Crystal; Functional; Remark; Young's modulus [GPa]
a-Sc0.74Zr0.26O1.63; ML-r2SCAN+rVV10; a learned potential made the glass; 141
amorphous Zr35Ti26Hf24Sr15 oxide; ML-r2SCAN+rVV10; a learned potential made the glass; 116